# A fitted model's guesses for known or invented materials

Q: What does ML-r2SCAN give for the In₃Co/a-SiO₂ interface (remark: a learned potential made the glass; this method failed a lab check)?
A: The effective work function (EWF) is 4.09 eV.

Q: What does ML-r2SCAN give for largely disordered La3Ru on amorphous ZrO2 with 7 O/nm² between them (remark: a learned potential made the glass; this method failed a lab check)?
A: The effective work function (EWF) is 3.45 eV.

Q: What does ML-r2SCAN give for the crystalline Rh₃TaC₄/a-HfO₂ interface (remark: a learned potential made the glass; this method failed a lab check)?
A: The effective work function (EWF) is 4.38 eV.

Task: estimate the ML-r2SCAN result for the As₃Cr/a-HfO₂ interface (remark: a learned potential made the glass; this method failed a lab check).
Answer: effective work function (EWF) 4.44 eV

Q: What does ML-r2SCAN give for Y3Si on amorphous Al2O3 with 2 O/nm² between them (remark: a learned potential made the glass; this method failed a lab check)?
A: The effective work function (EWF) is 3.30 eV.

Q: What does ML-r2SCAN give for crystalline Au3Ni on amorphous HfSiO4 (remark: a learned potential made the glass; this method failed a lab check)?
A: The effective work function (EWF) is 5.22 eV.

Q: What does ML-r2SCAN give for crystalline Mo3Ti on amorphous ZrO2 (remark: a learned potential made the glass; this method failed a lab check)?
A: The effective work function (EWF) is 3.83 eV.

Task: estimate the ML-r2SCAN result for the crystalline In₃ZrC₄/a-Al₂O₃ interface (remark: a learned potential made the glass; this method failed a lab check).
Answer: effective work function (EWF) 3.88 eV

Q: What does ML-r2SCAN give for the Al₃Pd/a-ZrO₂ interface (remark: a learned potential made the glass; this method failed a lab check)?
A: The effective work function (EWF) is 3.62 eV.

Q: What does ML-r2SCAN give for Ni3Ir on amorphous HfSiO4 with 4.5 O/nm² between them (remark: a learned potential made the glass; this method failed a lab check)?
A: The effective work function (EWF) is 5.51 eV.

Q: What does ML-r2SCAN give for the RhW/a-HfO₂ interface (remark: a learned potential made the glass; this method failed a lab check)?
A: The effective work function (EWF) is 4.23 eV.

Task: estimate the ML-r2SCAN result for the crystalline SiAlC₂/a-Al₂O₃ interface (remark: a learned potential made the glass; this method failed a lab check).
Answer: effective work function (EWF) 3.76 eV

Q: What does ML-r2SCAN give for La3Fe on amorphous SiO2 (remark: a learned potential made the glass; this method failed a lab check)?
A: The effective work function (EWF) is 3.08 eV.

Task: estimate the ML-r2SCAN result for the crystalline HfAlN₂/a-Al₂O₃ interface (remark: a learned potential made the glass; this method failed a lab check).
Answer: effective work function (EWF) 3.44 eV

Task: estimate the ML-r2SCAN result for the crystalline HfN/a-HfO₂ interface (remark: a learned potential made the glass; this method failed a lab check).
Answer: effective work function (EWF) 3.55 eV

Q: What does ML-r2SCAN give for crystalline CdZn on amorphous Al2O3 (remark: a learned potential made the glass; this method failed a lab check)?
A: The effective work function (EWF) is 3.99 eV.

Task: estimate the ML-r2SCAN result for the Mn₃Ba/a-Al₂O₃ interface, with 2 O/nm² at the interface (remark: a learned potential made the glass; this method failed a lab check).
Answer: effective work function (EWF) 3.25 eV

Task: estimate the ML-r2SCAN result for Au3Ca on amorphous HfO2 (remark: a learned potential made the glass; this method failed a lab check).
Answer: effective work function (EWF) 3.68 eV

Task: estimate the ML-r2SCAN result for the GaTa/a-Al₂O₃ interface (remark: a learned potential made the glass; this method failed a lab check).
Answer: effective work function (EWF) 4.14 eV

Q: What does ML-r2SCAN give for the Pt₃Hf/a-HfO₂ interface (remark: a learned potential made the glass; this method failed a lab check)?
A: The effective work function (EWF) is 4.52 eV.

Task: estimate the ML-r2SCAN result for the MgV/a-Al₂O₃ interface (remark: a learned potential made the glass; this method failed a lab check).
Answer: effective work function (EWF) 3.41 eV

Task: estimate the ML-r2SCAN result for the crystalline GaTaN₂/a-HfO₂ interface, with 7 O/nm² at the interface (remark: a learned potential made the glass; this method failed a lab check).
Answer: effective work function (EWF) 4.85 eV

Task: estimate the ML-r2SCAN result for the Pt₃Rh/a-Al₂O₃ interface (remark: a learned potential made the glass; this method failed a lab check).
Answer: effective work function (EWF) 5.27 eV

Q: What does ML-r2SCAN give for the Sc₃Mo/a-HfO₂ interface (remark: a learned potential made the glass; this method failed a lab check)?
A: The effective work function (EWF) is 3.32 eV.